Surrogate-model predictions for known or invented materials (not simulated directly).

With ML-r2SCAN, we obtain for La2VO4(PO4) [I-4m2] an average lattice thermal conductivity κL at 300 K without isotope scattering (Boltzmann transport equation, r2SCAN) of 6.3 W m⁻¹ K⁻¹.